Surrogate-model predictions

Task: estimate the ML-HSE result for the Ti-H pair (Ti$_\text{Zr}$–H$_\text{i}$) in HZO in Pc, No. 7 (alloy with ordered site occupancy).
Answer: pairing energy for Ti$_\text{Zr}^{0}$ + H$_\text{i}^{+}$ -> (Ti$_\text{Zr}$-H$_\text{i}$)$^{+}$ (energy released on pairing) 0.17 eV

Task: estimate the ML-HSE result for the Ge-Mo pair (Ge$_\text{Al}$–Mo$_\text{Al}$) in alpha-aluminum oxide.
Answer: pairing energy for Ge$_\text{Al}^{2-}$ + Mo$_\text{Al}^{2-}$ -> (Ge$_\text{Al}$-Mo$_\text{Al}$)$^{4-}$ (energy released on pairing) -0.05 eV

Task: estimate the ML-HSE result for Cl on C's site next to N on C's site in 4H-SiC in P63mc.
Answer: pairing energy for neutral defects (energy released on pairing) 1.12 eV

Q: What does ML-predicted HSE give for a Na-on-Hf substitution adjacent to vanadium at an interstitial site in ferroelectric orthorhombic hafnia?
A: The pairing energy for E$_F$ at midgap (energy released on pairing) is 2.33 eV.

Task: estimate the estimated HSE result for the Al-Na pair (Al$_\text{Si}$–Na$_\text{i}$) in c-silicon.
Answer: pairing energy for neutral defects (energy released on pairing) 1.71 eV

Task: estimate the ML-HSE result for S on N's site next to Sr on Ga's site in wurtzite GaN in P63mc.
Answer: pairing energy for neutral defects (energy released on pairing) 2.95 eV

Q: What does ML-HSE give for the Nb-Cl pair (Nb$_\text{Zr}$–Cl$_\text{i}$) in monoclinic zirconium dioxide in P2$_1$/c, No. 14?
A: The pairing energy for neutral defects (energy released on pairing) is 0.66 eV.

Q: What does ML-estimated HSE give for the Na-Fe pair (Na$_\text{Zn}$–Fe$_\text{i}$) in IGZO in P2/m, No. 10 (alloy with ordered site occupancy)?
A: The pairing energy for Na$_\text{Zn}^{-}$ + Fe$_\text{i}^{+}$ -> (Na$_\text{Zn}$-Fe$_\text{i}$)$^{0}$ (energy released on pairing) is 0.66 eV.